| formula | space group | method | ε_s |
|---|---|---|---|
| ordered Ba0.25Sr0.25Ca0.5S | Imma | ML-r²SCAN and r²SCAN+rVV10 | 11.8 |
| La2ZnSbO6 | P21/c | ML-PBEsol+U | 29.7 |
| CeMo2O16TlU3 | C2/c | ML-r²SCAN+U, with HSE06's ε∞ | 20.9 |
| AgGaSi2As4 | I-4 | ML-r²SCANh | 13.4 |
| Ga3RhO6 | C2/m | ML-r²SCAN+U and HSE06 | 9.4 |
| Mo3O14VYZn | P1 | ML-r²SCAN+U, with HSE06's ε∞ | 9.8 |
| Bi2S3 | P-1 | ML-r²SCAN and r²SCAN+rVV10 | 31.4 |
| AlHfBO5 | C2/m | ML-r²SCAN | 12.5 |
| ordered Cs0.625Li0.375TiO5As | P1 | ML-r²SCANh | 13.2 |
| calcium selenite | P21 | ML-r²SCAN | 8.3 |
| BaFeO8Se2 | R-3 | ML-r²SCAN+U and HSE06 | 9.4 |
| La6Na3O22Si2YZr3 | P2 | ML-r²SCAN | 22.5 |
| K6Ba5SrGdAlTe12 | P-1 | ML-r²SCAN+rVV10 and HSE06 | 9.7 |
| Na2YNpSe4 | P2/m | ML-r²SCAN+rVV10 and HSE06 | 13.4 |
| ordered Mg0.75Cd0.25Se | I-42m | ML-HSEsol | 7.2 |
| ordered Na3Al0.25In0.75Te0.75S2.25 | P213 | ML-r²SCAN | 9.9 |
| BeCu4Ge2S8Sr | I-42m | ML-r²SCAN | 11.0 |
| C18H8O2S2 | P21/c | ML-PBE0 | 4.46 |
| Y6SnSe10O40 | Cmm2 | ML-r²SCANh | 7.0 |
| FeScInF6 | P312 | ML-r²SCAN+U and HSE06 | 13.7 |
| thortveitite-type cadmium pyrovanadate | - | ML-r²SCAN | 12.6 |
| Ga2MnS2Se2 | P-1 | ML-r²SCAN and HSE06 | 8.8 |
| O11RuSr2Te2 | Pmma | ML-r²SCANh | 11.6 |
| MnO12P4Sr | R3m | ML-r²SCAN+U and HSE06 | 6.39 |